## P63/mmc Zr(0001) on Fm-3m LaMg3(111)
ML-r2SCAN+rVV10 results
remark: this method failed a lab check
ideal work of separation (W_sep): 2.38 J m⁻²

## NiMnNb4O12 [C2], (100) surface
ML-RPBE results
ΔE_H (RPBE): 0.14 eV

## Ba3Zr2O7 [I4/mmm], Ba diffusing interstitially, ion charge: 2, path: the easiest
ML-HSE06 on a learned potential's paths results
migration barrier: 0.95 eV

## C10H10ZnAs4O4 [P2_1/c]
ML-r2SCAN+rVV10 results
electron effective mass m*: 3.1 m₀

## Sc9NbGa3FeMo2 [P6_3mc]
ML-r2SCAN, quasi-harmonic to first order results
direction-averaged linear expansion coefficient αL(300 K) computed with the r2SCAN functional: 9.6 ppm/°C

## V2Ga5 on top of SiGe(001)
ML-r2SCAN with HSE06 band edges results
remark: this method failed a lab check
Ec − EF at the interface: 0.69 eV

## RbBr4 [P21/c], (102) surface
ML-r2SCAN+rVV10 results
IP: 6.45 eV

## crystalline Zr3MoC4 on top of a-HfSiO4
ML-r²SCAN results
remark: a learned potential made the glass
work per unit area to separate the interface without relaxation: 1.25 J m⁻²

## Hf3ZrO8 [P-1], interstitial Sb
an ML model of the study of a defect (r2SCAN, against HSE06's band edges) results
remark: further charges may be stable
defect formation energy for a midgap Fermi level, minimized over the allowed atomic chemical potentials: 4.66 eV

## TeS [P1], substitutional C impurity at the S site
ML-DD-RSH-CAM results
remark: further charges may be stable
(0/-1) CTL above the VBM: 0.79 eV

## HfZrC [Imma]
ML-r²SCAN results
remark: without LO-TO splitting
top zone-centre optical mode: 611 cm^-1

## a-Si0.88Al0.06La0.06O1.203N0.491
an ML model of a learned potential results
density ρ: 2.83 g/cm3

## Rb2HgO2(001) [I4/mmm]/SnO2(101) [P4_2/mnm] interface
ML-r2SCAN+rVV10 results
remark: this method failed a lab check
ideal work of separation (W_sep): 0.45 J m⁻²

## BaSrPt3 [Cmcm]
ML-r²SCAN results
plasma energy ħω_p: 2.15 eV

## CuMo2O2(PO4)2 [P2_1/c]
ML-r²SCAN results
remark: without LO-TO splitting
top zone-centre optical mode: 1156 cm^-1

## matlockite-type LaOCl(001)/Pd(111) interface
ML-r2SCAN+rVV10 with HSE06 band edges results
Ec − EF at the interface: 2.24 eV

## Co58Al23Fe19 metallic glass
ML-r²SCAN results
remark: a learned potential made the glass; the modulus is about 15% above a fully relaxed glass's
Young's modulus (Y): 156 GPa

## Al0.6875Ga0.3125Sb/AlAs0.6875P0.3125 on AlAs0.5Sb0.5(110)
ML-HSE06 with spin–orbit coupling results
remark: this method failed a lab check
valence band step from AlAs0.6875P0.3125 to Al0.6875Ga0.3125Sb: 1.08 eV

## HfRu(110) [Pm-3m] contact to CdP2(100) [Pna2_1]
ML-r2SCAN+rVV10 with HSE06 band edges results
remark: this method failed a lab check
Ec − EF at the interface: 0.87 eV

## MnCuPt2 [I4/mmm], (213) surface
ML-r²SCAN results
work function Φ: 4.63 eV

## Mn2V2CuNiS8 [Imm2]
ML-HSE06 results
estimated energy gap: 0.00 eV

## La5In3O [I4/mcm]
ML-r²SCAN results
rigidity modulus: 24.9 GPa

## Gd2CoPdO6 [P21/c]
ML-HSE06 results
electronic part of the relative permittivity (εel): 6.26

## ScIr on top of AlSb(001)
ML-r²SCAN results
energy per unit interface area: 0.56 J m⁻²